Al3ZnIr4 [#47]
functional: ML-DFT-r2SCAN
compression modulus: 247 GPa

MgNb2Pt [Pmmm]
functional: ML-DFT-r2SCAN
compression modulus: 152 GPa

In5Mg6Ge [#10]
functional: ML-DFT-r2SCAN
compression modulus: 48 GPa

ordered Ca2SeSn0.5Si0.5 [#187]
functional: ML-DFT-r2SCAN
compression modulus: 45 GPa